compound	space group	system	functional	formation energy of a close antisite pair [eV]
Ag$_{2}$Cd$_{2}$O$_{3}$	I4$_{1}$/amd	Ag_Cd + Cd_Ag antisite pair, charge: 0	ML-DFT (r2SCAN)	0.99
CsNb9C6Se6	P-31m	Cs and C on each other's sites, charge: 0	ML-DFT (r2SCAN)	6.93
BaHf15O31	P1	Ba and O on each other's sites, charge: 0	ML-DFT (r2SCAN)	8.80
W4Ru7Ge6	Im-3m	Ge and Ru on each other's sites, charge: 0	ML-DFT (r2SCAN)	1.65
MgRb$_{2}$S$_{2}$	Ibam	Mg_Rb + Rb_Mg antisite pair, charge: 0	ML-r2SCAN+rVV10	2.34
FeZn$_{2}$	P6$_{3}$/mmc	Fe_Zn + Zn_Fe antisite pair, charge: 0	ML-DFT (r2SCAN)	0.26
As$_{2}$CeIr$_{2}$	Fddd	As_Ir + Ir_As antisite pair, charge: 0	ML-DFT (r2SCAN)	2.49
MgCN$_{2}$ (magnesium cyanamide)	R$\bar{3}$m	C_N + N_C antisite pair, charge: 0	ML-DFT (r2SCAN)	3.24
Na$_{2}$O$_{8}$ThV$_{2}$	C2/c	Na_Th + Th_Na antisite pair, charge: 0	ML-DFT (r2SCAN)	1.51
Cs$_{3}$Fe$_{3}$O$_{8}$	P$\bar{1}$	Cs_O + O_Cs antisite pair, charge: 0	ML-DFT (r2SCAN)	3.49
MgSiSbP	Cc	Mg and Si on each other's sites, charge: 0	ML-DFT (r2SCAN)	1.62
Ca4V2O9	P-3c1	Ca and V on each other's sites, charge: 0	ML-DFT (r2SCAN)	2.12